# Predictions of a model fitted to DFT for known or invented materials (not calculations)

an ML model of a dielectric-dependent hybrid + spin-orbit coupling run on interface of PbSnO3 with Bi0.5Y0.5ScO3, pseudomorphic on SrHfO3(001) (remark: this method failed a lab check) finished: conduction band step from PbSnO3 to Y0.5Bi0.5ScO3 = 1.29 eV
an ML model of a dielectric-dependent hybrid + spin-orbit coupling run on interface of Ca0.5Ba0.5TiO3 with BiGaO3, pseudomorphic on LaInO3(001) (remark: this method failed a lab check) finished: conduction band step from Ba0.5Ca0.5TiO3 to BiGaO3 = 0.25 eV
an ML model of a dielectric-dependent hybrid + spin-orbit coupling run on interface of Ba0.5Pb0.5Hf0.75Ge0.25O3 with PbZrO3, pseudomorphic on K0.5Ag0.5Nb0.75Sb0.25O3(001) (remark: this method failed a lab check) finished: conduction band step from Ba0.5Pb0.5Hf0.75Ge0.25O3 to PbZrO3 = -0.62 eV
an ML model of a dielectric-dependent hybrid + spin-orbit coupling run on interface of Na0.5K0.5TaO3 with LaSc0.75Ga0.25O3, pseudomorphic on LaGa0.25Sc0.75O3(001) (remark: this method failed a lab check) finished: conduction band step from K0.5Na0.5TaO3 to LaGa0.25Sc0.75O3 = 2.65 eV